Estimates from a network trained on simulations (not calculations).

AlFe3W4O15 (Pnma, no. 62)
functional: ML-r²SCAN+U
static dielectric constant ε_0: 21.6

gallium ferrite (FeGaO3) (Pnma, no. 62)
functional: ML-r2SCAN
static dielectric constant ε_0: 22.7